Compound	Space group	Case	Method	Remark	Result
(310) BaP12Ru4 surface	Im-3	-	an ML model of the study of adsorption in HSE06+D4 (starting from r2SCAN's structures)	-	adsorption energy E_ads of OH calculated using HSE06 with the D4 dispersion correction -0.92 eV
hexagonal V2AlC (0001) on orthorhombic PtO2 (110)	-	-	ML-r2SCAN+rVV10 with HSE06 band edges	this method failed a lab check	electron Schottky barrier 1.01 eV
Cu (110)/monolayer phosphorene junction	-	-	ML-r2SCAN+rVV10	-	unrelaxed separation energy per unit area 1.67 J m-2
amorphous Si55Y31Ta14 oxide	-	-	ML-r2SCAN meta-GGA	a learned potential made the glass	predicted band gap including tail states 4.20 eV
amorphous Se61Al39 oxide	-	-	an ML model of a learned potential	-	density ρ 3.32 g/cm³
amorphous S19Sb10Ge71	-	-	ML-r2SCAN+D3	a learned potential made the glass	form. energy -0.04 eV atom⁻¹
HMn2Rh2	Cmce	-	ML-r2SCAN meta-GGA	-	predicted VBM–CBM gap 0.00 eV
GaAl5	P4/mmm	-	ML-r2SCAN meta-GGA	-	shear modulus of elasticity 29.9 GPa
PbSnO3/BaTiO3, strained to GdScO3 (001)	-	-	an ML model of a dielectric-dependent hybrid+SOC	this method failed a lab check	conduction band offset Ec(BaTiO3) − Ec(PbSnO3) -0.23 eV
B5O12Tm3	Pmna	Ti_{Tm}	ML-r2SCAN with HSE06 band edges	further charges may be stable; 4f levels left out	donor level (+/0) above Ev 3.25 eV
CuFLiO4Te	C2	-	ML-r2SCAN and HSE06	-	electronic contribution to the dielectric constant 3.38
amorphous SiO2/HfO2 with a mixed-oxide dipole layer (50% Nd, 50% Ta)	-	-	ML-r2SCAN meta-GGA	a learned potential made the glass; this method failed a lab check; the HfO2 is largely crystalline	shift in threshold voltage -0.300 V
Bi2CuMnO6	C2	(22-1) surface	an ML model of the study of adsorption in HSE06 (starting from r2SCAN's structures)	-	ΔE_ads(NH3) at the HSE06 level -1.11 eV
amorphous Zn0.7Ti0.3O1.3 on 4H-SiC	-	-	ML-r2SCAN with hybrid band edges	a learned potential made the glass; this method failed a lab check	conduction band offset Ec(Zn0.7Ti0.3O1.3) − Ec(4H-SiC) -0.58 eV
Cd3GeO5	P4/nmm	(101) surface, from the bulk band edges	ML-HSE06 hybrid DFT	-	E_vac − E_VBM 7.08 eV
bilayer TaCoS4	-	-	ML-r2SCAN+rVV10	this method failed a lab check	reversible work of separation per unit interface area 0.335 J m-2